CdBeSe2 [Pna21] was studied in ML-r2SCAN+rVV10, where its mh* equals 0.9 m_e. the (001) Sn(SCP)F surface [Pnma] (from the bulk band edges) was studied in ML-HSE, where its VBM depth below vacuum equals 5.6 eV. A vanadium atom occupying a Ca lattice site in Ca2GaAlSe5 [Cmc21] was studied in ML-r2SCAN+rVV10 with HSE06 band edges (remark: further charges may be stable), where its transition level ε(0/−1) measured from the VBM equals 2.3 eV. An Ag vacancy defect in Ag16AlB15Se32 [I-4] (defect formation energy minimized over growth conditions) was studied in ML-r2SCAN+rVV10 with HSE06 band edges (remark: further charges may be stable), where its E_form (EF at midgap) equals -0.6 eV. Within ML-r2SCAN+rVV10 with HSE06 band edges, SrZn2P2(0001)/rhombohedral MoS2(0001) is found to have an Ev(SrZn2P2) - Ev(MoS2) of 0.8 eV. Within ML-r2SCAN+rVV10 with HSE06 band edges, Bi(01-12)/ML Bi2Te3 (remark: this method failed a lab check) is found to have a ΦBn of -0.7 eV. Within ML-r2SCAN, quasi-harmonic to first order, Sc2VCdClO6 [Pnma] is found to have a mean linear thermal expansion coefficient at 300 K from r2SCAN of 8 ×10⁻⁶ K⁻¹. Within an ML model of a dielectric-dependent hybrid with spin–orbit coupling, the junction between La0.5Y0.5LuO3 and SrSnO3, strained to SrTiO3 (001) (remark: this method failed a lab check) is found to have an Ev(La0.5Y0.5LuO3) - Ev(SrSnO3) of 1.4 eV. LaNiRhAlAs [P4/nmm] was studied in ML-r²SCAN, where its estimated Eg equals 0.0 eV. Within ML-r²SCAN, RhTi deposited on SiO2 (remark: a learned potential made the glass) is found to have a work per unit area to separate the interface without relaxation of 1.9 J/m². Cu3Au(111) on ZrN(001) (rock salt structure) was studied in ML-r2SCAN+rVV10 (remark: this method failed a lab check), where its work of separation (WoS) equals 2.4 J/m². La4AsS3 [I4/mmm] was studied in ML-r2SCAN+rVV10, where its modulus of rigidity equals 45 GPa.